Estimates, from a fitted model

# ML-estimated work function [eV]; ML-estimated enthalpy of formation from the elements [eV/atom]
I6Li2Pd | 5.21 -0.68
CaNi6 | 4.10 -0.14
Ba2CoF3FeS3 | 3.88 -2.33
Na2ZnSn0.75Ge0.25 | 2.91 -0.22
Cl4H5N4O2P3S (No. 14) | 5.22 -0.76
Ba3Bi2.57Se8Sn0.43 | 4.54 -1.18
ZnPt2 (I4/mmm) | 5.12 -0.38
Se0.92S0.08 | 4.96 0.02